Predictions of a model fitted to DFT for materials that may not exist (not first-principles results):

compound & space group & case & method & enthalpy of dissolution of the solute from its elemental form [eV] \\
\hline
Nb & Im-3m & dilute V solute & ML-r²SCAN & 0.25 \\
V & Pm-3n & dilute Cu solute & ML-r²SCAN & 0.12 \\
bcc Ca & - & dilute Ta impurity & ML-r²SCAN & 1.80 \\
W & Pm-3n & dilute Al solute & ML-r²SCAN & 0.01 \\